crystal & space group & functional & total density of states (TDOS) at E$_F$ [per eV per atom] \\
\hline
niobium rhodium iodide (Nb$_5$Rh$_4$I) & P4/mmm, #123 & ML-DFT (r2SCAN) & 0.8 \\
Mg-Ru-In compound Mg$_3$Ru$_2$In$_3$ & C2/m, #12 & ML-DFT (r2SCAN) & 0.40 \\